Approximate values from a learned model for possibly hypothetical materials

## crystalline Ti₃ZrN₄ in contact with a-ZrO₂, with 2 O/nm² at the interface
ML-r2SCAN results
remark: a learned potential made the glass
unrelaxed W_ad: 3.68 J m⁻²

## tetragonal BiAl₂S₄ in P4/nnc, tetragonal, N_S, optimal growth conditions for forming the defect
ML-r2SCAN with HSE06 band edges results
remark: further charges may be stable
defect formation energy at mid-gap: 1.91 eV

## cubic TiTaFeRh in F4̄3m, cubic
ML-r2SCAN results
intraband plasma frequency: 4.09 eV

## tetragonal TiV₅Sb₂ in P4̄m2, tetragonal
ML-r2SCAN results
enthalpy of formation: -0.27 eV per atom

## CaMg2Pd9 in P4/mmm
ML-r2SCAN results
modulus of rigidity: 39.6 GPa

## cubic ordered Mg₀.₂₅Zn₀.₇₅S (210) in P4̄3m, cubic
ML-r2SCAN results
surface formation energy: 0.80 J m⁻²

## cubic ScTiO in F4̄3m, cubic, neutral V_O, oxygen chemical potential at its upper limit
ML-r2SCAN results
formation enthalpy: 6.51 eV

## orthorhombic AlFe₄Tl₅O₁₅ in Cmcm, orthorhombic
ML-r2SCAN+U+rVV10 results
enthalpy of formation: -1.38 eV per atom

## P4/nmm PbBrF(001) on P63/mmc BN(0001)
ML-r2SCAN+rVV10 results
remark: this method failed a lab check
ideal work of separation (W_sep): 0.25 J m⁻²

## rhombohedral ordered GeS₀.₇₅Se₀.₂₅ in R3m, rhombohedral, neutral V_S, sulfur chemical potential at its upper limit
ML-r2SCAN+rVV10 results
formation enthalpy: 2.09 eV

## orthorhombic Ca₂CuNiN₂ in Pmmm, orthorhombic
ML-r2SCAN+rVV10 results
enthalpy of formation: -0.71 eV per atom

## Y3Co4Ga2 in C2/m, (100) surface
an ML model of the study of adsorption in HSE06 (starting from r2SCAN's structures) results
S adsorption energy (HSE06): -3.19 eV

## Bi₃Sr in contact with a-ZrO₂
ML-r2SCAN results
remark: a learned potential made the glass; this method failed a lab check
effective work function of the metal on the dielectric: 3.72 eV

## SrHo7W8N16 in P-1, (132) surface
ML-r2SCAN results
work function Φ: 2.92 eV

## β-(AlₓGa₁₋ₓ)₂O₃ (x = 0.375)/β-AlGaO₃ heterojunction, coherently strained to (010)-oriented β-Ga₂O₃
an ML model of a dielectric-dependent hybrid+SOC results
remark: this method failed a lab check
conduction band step from β-Al₀.₇₅Ga₁.₂₅O₃ to β-AlGaO₃: 0.31 eV

## BaNbN2 in Cmce
ML-HSE06 results
predicted VBM–CBM gap: 0.00 eV

## La3NiAlS7 in P63, neutral S vacancy, S-rich
ML-r2SCAN results
formation enthalpy: 3.07 eV

## amorphous SiO₂–HfO₂ dielectric stack incorporating a layer of Pb–Sr–O with cation fractions of 50% Pb and 50% Sr
ML-r2SCAN results
remark: a learned potential made the glass; this method failed a lab check; the HfO2 is largely crystalline
ΔVt: -1.103 V

## SrCa6Rh in C2/c
ML-r2SCAN results
intraband plasma frequency: 2.41 eV

## Zn(0001) on Na2O(111) (antifluorite structure)
ML-r2SCAN+rVV10 with HSE06 band edges results
electron barrier height: 1.70 eV

## monoclinic Bi₃SbSe₆ in Cm, monoclinic, temperature: 300
ML-r2SCAN+rVV10 results
κ_L (avg., isotopically pure, 300 K, r2SCAN-BTE): 1.09 W m⁻¹ K⁻¹

## amorphous In74Ga13Zn13 oxide
ML-r2SCAN+rVV10 results
remark: a learned potential made the glass
modulus of elasticity in tension: 108 GPa

## amorphous Al60Ni24Sc16 oxide
ML-r2SCAN results
remark: a learned potential made the glass
static dielectric constant: 11.0

## rhombohedral Ba₃Sc₄Al₂Te₁₂ in R3, rhombohedral
ML-r2SCAN and r2SCAN+rVV10 results
static dielectric constant: 17.0